Machine-learning estimates, not calculations

Crystal  Method  Remark  Work of separation [J/m^2]
Hf3Ge (100)/TbHg (100) interface  surrogate r2SCAN+rVV10  -  3.3
ZnF2 (101)/BAs (111)A interface  surrogate r2SCAN+rVV10  -  0.6
CoAl (110)/CdO (100) interface  surrogate r2SCAN+rVV10  this method failed a lab check: work of separation  1.6
P4/mbm V3B2(100) on Ima2 Ba2In2O5(100)  surrogate r2SCAN+rVV10  this method failed a lab check: work of separation  5.1
Hf3Si2 (110)/Zr3O (10-11) interface  surrogate r2SCAN+rVV10  -  3.5
YSe (100)/LiC (011) interface  surrogate r2SCAN+rVV10  this method failed a lab check: work of separation  0.7
Pm-3m NdZn(110) on Pnma BaCeO3(001)  surrogate r2SCAN+rVV10  this method failed a lab check: work of separation  1.9
PrPt2 (100)/Pt2Si (100) interface  surrogate r2SCAN+rVV10  -  3.1
SrRuO3 (010)/K (100) interface  surrogate r2SCAN+rVV10  -  2
Ni (001)/ZnTiO3 (10−14)  surrogate r2SCAN+rVV10  this method failed a lab check: a work of adhesion's change between two substrates  1.8
Pm-3m TmTl(110) on I41/a SrMoO4(001)  surrogate r2SCAN+rVV10  this method failed a lab check: work of separation  1.4
BaWO4 (101)/HfO2 (010) [Pbca] interface  surrogate r2SCAN+rVV10  -  1